Surrogate-model predictions

P4/nmm Ta2Se(001) on Pnma TiSi(210) by ML-estimated r2SCAN+rVV10 => work of separation 0.72 J m⁻²
I4/mcm Co2B(110) on Pnma Pt2Ge3(001) by ML-estimated r2SCAN+rVV10 => work of separation 3.89 J m⁻²
Sr<sub>2</sub>Ge (100) (Pnma)/SiO<sub>2</sub> (001) (P4<sub>1</sub>2<sub>1</sub>2) junction by ML-estimated r2SCAN+rVV10 => work of separation 2.96 J m⁻²
PbTiO<sub>3</sub> (210) (P4mm)/AlAs (110) (F-43m) junction by ML-estimated r2SCAN+rVV10 => work of separation 1.23 J m⁻²
Immm Nb3B4(001) on P42/mnm SnO2(101) by ML-estimated r2SCAN+rVV10 (remark: this method failed a lab check: work of separation) => work of separation 3.96 J m⁻²
Fm-3m Rh(100) on I4/mcm Mo2B(101) by ML-estimated r2SCAN+rVV10 => work of separation 5.76 J m⁻²
C2/m CuAl(10-1) on Fm-3m Ar(100) by ML-estimated r2SCAN+rVV10 (remark: this method failed a lab check: work of separation) => work of separation 0.18 J m⁻²
W (111) (Im-3m)/Hf<sub>3</sub>Ge<sub>2</sub> (111) (P4/mbm) junction by ML-estimated r2SCAN+rVV10 => work of separation 4.34 J m⁻²
Rb<sub>2</sub>HgO<sub>2</sub> (101) (I4/mmm)/InGaAs<sub>2</sub> (100) (P-4m2) [zincblende (110)] junction by ML-estimated r2SCAN+rVV10 => work of separation 0.27 J m⁻²
Al<sub>3</sub>Sc (111)/VC (001) by ML-estimated r2SCAN+rVV10 (remark: this method has passed no lab check, and failed one on pairs that react) => work of separation 2.25 J m⁻²
Ni (111) (Fm-3m)/Lu<sub>2</sub>Si<sub>2</sub>O<sub>7</sub> (110) (C2/m) junction by ML-estimated r2SCAN+rVV10 (remark: this method failed a lab check: work of separation) => work of separation 1.11 J m⁻²
V<sub>3</sub>Sb (110) (Pm-3n)/WTe<sub>2</sub> (001) (Pmn2<sub>1</sub>) junction by ML-estimated r2SCAN+rVV10 => work of separation 2 J m⁻²
BiVO<sub>4</sub> (010) (Pbcn)/ZrS<sub>3</sub> (001) (P2<sub>1</sub>/m) junction by ML-estimated r2SCAN+rVV10 => work of separation 0.24 J m⁻²
ZrSiO<sub>4</sub> (110) (I4<sub>1</sub>/amd)/MgF<sub>2</sub> (100) (P4<sub>2</sub>/mnm) junction by ML-estimated r2SCAN+rVV10 => work of separation 1.97 J m⁻²
Fm-3m Pt(111) on P63/mmc ZrNi3(0001) by ML-estimated r2SCAN+rVV10 => work of separation 4.82 J m⁻²
P-3m1 Ba3MgNb2O9(01-11) on I-42d MgGeAs2(001) by ML-estimated r2SCAN+rVV10 => work of separation 1.14 J m⁻²
Ni<sub>3</sub>S<sub>2</sub> (01-12) (R32)/RbCl (110) (Fm-3m) junction by ML-estimated r2SCAN+rVV10 (remark: this method failed a lab check: work of separation) => work of separation 0.69 J m⁻²
Na (110) (Im-3m)/YIr<sub>2</sub> (110) (Fd-3m) junction by ML-estimated r2SCAN+rVV10 => work of separation 1.58 J m⁻²
hexagonal TaS₂(0001)/cubic K₂PtCl₆(100) interface by ML-estimated r2SCAN+rVV10 (remark: this method failed a lab check: work of separation) => work of separation 0.2 J m⁻²
Al (111) (Fm-3m)/Ti<sub>3</sub>SiC<sub>2</sub> (0001) (P6<sub>3</sub>/mmc) junction by ML-estimated r2SCAN+rVV10 => work of separation 3.74 J m⁻²
ScTe (10-13) (P6<sub>3</sub>/mmc)/LaGa<sub>2</sub> (10-11) (P6/mmm) junction by ML-estimated r2SCAN+rVV10 => work of separation 1.75 J m⁻²
SnF<sub>3</sub> (100) (Fm-3m)/Mg<sub>3</sub>NF<sub>3</sub> (100) (Pm-3m) junction by ML-estimated r2SCAN+rVV10 => work of separation 0.75 J m⁻²
Nb(110) on MoSi-ended Mo3Si(001) (A15 structure) by ML-estimated r2SCAN+rVV10 (remark: this method has passed no lab check, and failed one on pairs that react) => work of separation 4.51 J m⁻²
P4/mcc NbTe4(100) on Im-3m Na(110) by ML-estimated r2SCAN+rVV10 => work of separation 1.16 J m⁻²